Surrogate-model predictions

ML-estimated r2SCAN+rVV10 gives PmPo(100) on top of Zr(0001) a work per unit area to separate the interface into two free surfaces of 2.04 J m⁻².

ML-estimated r2SCAN+rVV10 predicts that Ta2AlC(0001) on top of tetragonal BaTiO3(110) (remark: this method failed a lab check: work of separation) has a work per unit area to separate the interface into two free surfaces of 2.24 J m⁻².

ML-estimated r2SCAN+rVV10 gives Cu3Sn(100) on top of PdF4(100) (remark: this method failed a lab check: work of separation) a work per unit area to separate the interface into two free surfaces of 3.49 J m⁻².

ML-estimated r2SCAN+rVV10 predicts that AgInS2(101) on top of MgH2(110) has a work per unit area to separate the interface into two free surfaces of 0.82 J m⁻².

ML-estimated r2SCAN+rVV10 gives Ti2GaN(0001) on top of PrH2(111) a work per unit area to separate the interface into two free surfaces of 2.41 J m⁻².

ML-estimated r2SCAN+rVV10 predicts that CuPd(110) on top of CeO2(110) (remark: this method failed a lab check: a work of adhesion's change between two substrates) has a reversible work per unit area to separate the interface into two free surfaces of 1.55 J m⁻².

ML-estimated r2SCAN+rVV10 gives TaN(10-10) [P-62m] on top of SrAg5(0001) a work per unit area to separate the interface into two free surfaces of 3.1 J m⁻².

ML-estimated r2SCAN+rVV10 gives NbC(100) on top of CaBr2(010) (remark: this method failed a lab check: work of separation) a work per unit area to separate the interface into two free surfaces of 0.36 J m⁻².

ML-estimated r2SCAN+rVV10 predicts that CuAu3(110) on top of MnIr(110) has a work per unit area to separate the interface into two free surfaces of 3.6 J m⁻².

ML-estimated r2SCAN+rVV10 gives Pm-3m YPt3(100) on P4/nmm TaMoN(001) a work per unit area to separate the interface into two free surfaces of 2.69 J m⁻².

ML-estimated r2SCAN+rVV10 predicts that LaMg(100) on top of CuPN2(101) (remark: this method failed a lab check: work of separation) has a work per unit area to separate the interface into two free surfaces of 3.76 J m⁻².

ML-estimated r2SCAN+rVV10 predicts that P63/mmc Ho(10-11) on Fm-3m Pt(110) has a work per unit area to separate the interface into two free surfaces of 5.45 J m⁻².